- junction between In0.25Al0.625Ga0.125N and In0.125Al0.8125Ga0.0625N, strained to Al0.375Ga0.625N (0001): ML-HSE06 + SOC (remark: this method failed a lab check) hole barrier from the first layer into the second 0.3 eV